Learned estimates of DFT results:

| Crystal | Space group | System | Method | Result |
|---|---|---|---|---|
| GeHfO (010) surface | Cmcm | - | ML-r2SCAN meta-GGA | fluorine adsorption energy calculated with the r²SCAN functional -1.58 eV |
| Mg5Ru5Ga2 | Cm | (100) surface | ML-RPBE | ΔE_C (RPBE) 2.44 eV |